Estimated by a model fitted to DFT

MgB₉N(101̄1) (R3̄m)/TaVO₅(101) (Pnma) interface by surrogate r²SCAN+rVV10 => work of separation 1.5 J m-2
Ni₃Ge(111) (Pm3̄m)/SnS(100) (Pnma) interface by surrogate r²SCAN+rVV10 (remark: this method failed a lab check: work of separation) => work of separation 1.3 J m-2
P63/mmc Cd(0001) on R-3m BaTiF6(11-20) by surrogate r²SCAN+rVV10 (remark: this method failed a lab check: work of separation) => work of separation 0.3 J m-2
LiGaO₂(010)/Ru(0001) interface by surrogate r²SCAN+rVV10 (remark: this method failed a lab check: a work of adhesion's change between two substrates) => work of separation 1.8 J m-2
Pnma TiB(001) on P63mc CdSe(10-10) by surrogate r²SCAN+rVV10 (remark: this method failed a lab check: work of separation) => work of separation 1.9 J m-2
Y₂C(0001) (R3̄m)/ScB₂(101̄1) (P6/mmm) interface by surrogate r²SCAN+rVV10 => work of separation 2.4 J m-2
InTaO₄(110) (P2/c)/Cu₂SiS₃(010) (Cc) interface by surrogate r²SCAN+rVV10 => work of separation 1.3 J m-2
V₃B₂(100) (P4/mbm)/V(100) (Im3̄m) interface by surrogate r²SCAN+rVV10 => work of separation 5.8 J m-2
Nb(111) (Im3̄m)/NbIr(110) (P4/mmm) interface by surrogate r²SCAN+rVV10 => work of separation 5 J m-2
RhSi(100) (P2₁3)/BP(100) (F4̄3m) interface by surrogate r²SCAN+rVV10 (remark: this method failed a lab check: work of separation) => work of separation 3.3 J m-2
P-421c Pd4S(110) on P-3m1 Er2O2Se(01-11) by surrogate r²SCAN+rVV10 (remark: this method failed a lab check: work of separation) => work of separation 1.4 J m-2
BaCu₂S₂(001) (Pnma)/BeO(101̄0) (P6₃mc) interface by surrogate r²SCAN+rVV10 => work of separation 0.9 J m-2
Ni₃S₂(213̄1) (R32)/Mg(101̄1) (P6₃/mmc) interface by surrogate r²SCAN+rVV10 => work of separation 1.5 J m-2
YZn(110) (Pm3̄m)/Nd₂O₂Te(103) (I4/mmm) interface by surrogate r²SCAN+rVV10 (remark: this method failed a lab check: work of separation) => work of separation 1.3 J m-2
Fddd TiGe2(111) on I41/amd Sn(100) by surrogate r²SCAN+rVV10 => work of separation 1.1 J m-2
Ga₂AsP(100) (P4̄m2) [zincblende (110)]/Mg₂Sn(110) (Fm3̄m) interface by surrogate r²SCAN+rVV10 => work of separation 0.9 J m-2
Pnma Ru4Si3(010) on Pnna BiTaO4(010) by surrogate r²SCAN+rVV10 (remark: this method failed a lab check: work of separation) => work of separation 0.6 J m-2
Nb₅Se₄(110) (I4/m)/RuO₂(101) (P4₂/mnm) interface by surrogate r²SCAN+rVV10 => work of separation 2.1 J m-2
R-3 ScCl3(0001) on I-42d AgAlTe2(103) by surrogate r²SCAN+rVV10 => work of separation 0.2 J m-2
Co(0001) (P6₃/mmc)/TaN(112̄0) (P6̄2m) interface by surrogate r²SCAN+rVV10 => work of separation 3 J m-2
Ti₂C(100) (Fd3̄m)/GeTe(110) (Fm3̄m) interface by surrogate r²SCAN+rVV10 (remark: this method failed a lab check: work of separation) => work of separation 2 J m-2
P42/nmc ZrO2(100) on I41/a ZrGeO4(001) by surrogate r²SCAN+rVV10 => work of separation 1.2 J m-2
Fm-3m ErAs(100) on P-3m1 CaI2(0001) by surrogate r²SCAN+rVV10 (remark: this method failed a lab check: work of separation) => work of separation 0.3 J m-2
Cmcm YSi(010) on P63/mcm Y5Ge3(10-10) by surrogate r²SCAN+rVV10 => work of separation 1.8 J m-2